ML estimates for materials that may not exist (not calculations).

ML-r2SCAN+U run on KCaMnO4 in Pnma, T/K = 300 finished: lattice component of thermal diffusivity = 0.6 mm²/s
ML-r2SCAN+U run on CoCuAsO4 in Pnma, at 300 K finished: lattice component of thermal diffusivity = 1.3 mm²/s
ML-r2SCAN run on BaCaTi2O6 in Pmc21, at 300 K finished: lattice component of thermal diffusivity = 1.2 mm²/s
ML-r2SCAN run on Tl3InS3 in P213, T/K = 300 finished: lattice component of thermal diffusivity = 0.29 mm²/s